Calculated results with some random noise added

Crystal, Symmetry, System, Method, Remark, Result
monoclinic ZrO2, -, Ti-on-Zr substitution with Hf on the Zr sublattice as its nearest neighbour, approximate HSE06, -, ε(-1/-2) above the valence band maximum 5.3 eV
polar orthorhombic HfO2, -, C on O's site, approximate HSE06, -, transition level above valence band (+2/+1) 2.77 eV
bixbyite Y2O3, -, Zr on Y's site next to a vacancy of Y, approximate HSE06, the host may rearrange around Zr_Y–v_Y(+1), ε(+1/-2) − E_V 1.31 eV
HfZrO4, Pc, "nearest-neighbor pair of a V_O vacancy and substitutional Al on the Zr sublattice, an ordered alloy", approximate HSE06, -, thermodynamic charge transition level (-1/-3) from the valence band 4.94 eV
theta-Al2O3, -, complex of Ga at an Al site and a Si atom occupying an Al site, approximate HSE06, -, transition level above valence band (+1/-1) 5.56 eV
4H-SiC, P63mc, C on Si's site next to interstitial O, approximate HSE06, C_Si–O_i can rearrange into a lower defect; at or just beyond a band edge in HSE06, 0/-2 level relative to the VBM 3.31 eV
InGaZnO4, P2/m, "nearest-neighbor pair of N at an O site and substitutional F on the O sublattice, an ordered alloy", approximate HSE06, -, +1/0 ionization level above the VBM 1.62 eV
wurtzite AlN, -, single Ge atom replacing Al and Ti substituting for Al on neighbouring sites, approximate HSE06, -, thermodynamic -1/-2 level above the valence band 5.12 eV